ML estimates for real and hypothetical materials (not simulated directly)

With ML-r²SCAN+U, we obtain for Mo2C3 (Pna21) a vibrational free energy (100 K) of 89.7 meV/atom.
Calculations on the actinium tungsten nitride AcWN3 (R3m, No. 160) with ML-DFT-r2SCAN yield a r2SCAN gap without the coupling of 1.20 eV.
Calculations on the Ti-Co-Sn compound Ti2Co3Sn2 (Pbcm, No. 57) with ML-DFT-r2SCAN yield a colour CIELAB (L*) of 78.2.
Calculations on the yttrium cadmium selenide Y2CdSe4 (Imma, No. 74) with ML-r²SCAN+rVV10 yield an estimated band gap with spin-orbit coupling of 1.16 eV.